Estimated by a model fitted to DFT

| formula | symmetry | system | theory | diffusion barrier [eV] |
|---|---|---|---|---|
| SiC | F-43m | N migration by the vacancy mechanism, 3C, on C's site, paired with a vacancy of C, charge 0 | surrogate r2SCAN | 3.82 |